A fitted model's guesses for possibly hypothetical materials (not first-principles results):

When the (105) surface of tetragonal Lu$_2$BaO$_2$ (I4/mmm, tetragonal) is calculated with ML-r²SCAN, the surface energy per unit area is 0.70 J/m².
We ran ML-HSE on monoclinic ZnCa$_4$O$_5$ (C2/m, monoclinic) and found that its predicted band gap is 5.07 eV.
We ran ML-HSE06 with spin–orbit coupling on InAs/Hg$_{0.375}$Zn$_{0.125}$Cd$_{0.5}$S$_{0.5}$Se$_{0.5}$, (110) orientation, at the in-plane lattice constant of In$_{0.5}$Ga$_{0.5}$As (remark: this method failed a lab check) and found that its barrier height for holes going from InAs to Hg$_{0.375}$Zn$_{0.125}$Cd$_{0.5}$S$_{0.5}$Se$_{0.5}$ is 0.88 eV.
When the (010) surface of orthorhombic In$_3$Pd (Cmcm, orthorhombic) is calculated with ML-GGA-PBEsol, the WF is 4.22 eV.
We ran ML-r²SCAN on trigonal RhFrTeO$_6$ (P312, trigonal) and found that its average electron effective mass is 15.1 m_0.
When InF3 (P-1) (at 300 K) is calculated with ML-r2SCAN+U+rVV10, the lattice thermal conductivity without isotope scattering is 3.3 W/mK.
When tetragonal AgSr$_3$Ba (I4mm, tetragonal) is calculated with ML-r2SCAN+rVV10, the predicted band gap is 0.00 eV.
When 1L-phosphorene on a CoSi$_2$ (110) electrode is calculated with ML-r2SCAN+rVV10, the unrelaxed work of adhesion is 1.93 J/m².
When non-crystalline Y$_{17}$Ti$_{15.5}$La$_3$Al$_{1.5}$O$_{63.1}$ is calculated with ML-r2SCAN with HSE06's shift (remark: a learned potential made the glass; this method failed a lab check), the predicted band gap energy by the Tauc method is 4.48 eV.
We ran ML-r2SCAN+rVV10 with HSE06 band edges on Nb(110) on Ta2O5(111) (B-type pentoxide structure) and found that its n-type SBH is 0.66 eV.
We ran an ML model of a dielectric-dependent hybrid with spin–orbit coupling on PbZr0.25Hf0.75O3/BiScO3 on BiSc0.75In0.25O3(001) (remark: this method failed a lab check) and found that its barrier height for electrons going from PbZr$_{0.25}$Hf$_{0.75}$O$_3$ to BiScO$_3$ is 0.05 eV.
We ran ML-r²SCAN on the Zr$_3$Ru–a-SiO$_2$ interface (remark: a learned potential made the glass; this method failed a lab check) and found that its effective gate work function φ$_m$,eff is 3.60 eV.